Y₂ScAlO₆ in #14 by ML-r²SCAN => hole mass 2.4 m_e
Bi₂NSeF in #12 by ML-r²SCAN => hole mass 0.9 m_e
Y2AlGaO6 in Imm2 by ML-r²SCAN+rVV10 => hole mass 1.9 m_e
Na₃Y₃HfSe₈ in #166 by ML-r²SCAN+rVV10 => hole mass 0.8 m_e
C4Cl8GeO8 in P21/c by ML-r²SCAN+rVV10 => hole mass 15 m_e
BaAg₂SiTe₂S₂ in #42 by ML-r²SCAN+rVV10 => hole mass 0.4 m_e
Rb₄MgU₃O₁₂ in #229 by ML-r²SCAN => hole mass 3.0 m_e
PbAsGeYO₆ in #44 by ML-r²SCAN+U => hole mass 2.6 m_e
RbPuCl₅ in #15 by ML-r²SCAN+U+rVV10 => hole mass 6 m_e
Na2SrCeO4 in P2/m by ML-r²SCAN => hole mass 3.0 m_e
CeUO₄ in #166 by ML-r²SCAN+U => hole mass 8 m_e
Cs₂MgSiS₄ in #115 by ML-r²SCAN+rVV10, without spin-orbit coupling, averaged at 300 K, over all directions => mean hole mass 1.9 mₑ